{"formula": "Ti3TaN3", "sg": "No. 63", "xc": "ML-r²SCAN", "remark": "without LO-TO splitting", "top zone-centre optical mode [cm-1]": 629}
{"formula": "Si/GeSn (Sn fraction 0.0625) heterostructure grown on Si0.34375Ge0.65625(001)", "xc": "ML-HSE06 + SOC", "remark": "this method failed a lab check", "CBO (second layer relative to the first layer) [eV]": 0.67}
{"formula": "YAl2CdGaSe3S4", "sg": "No. 71", "xc": "ML-HSE", "optical dielectric constant": 5.65}
{"formula": "VReSi4", "sg": "No. 65", "xc": "ML-LDA", "estimated E_gap [eV]": 0.00}